Properties predicted by machine learning for real and hypothetical materials

We ran ML-DFT (r2SCAN) on Y14AlAu in P4/mmm and found that its R at λ = 450 nm is 50 %.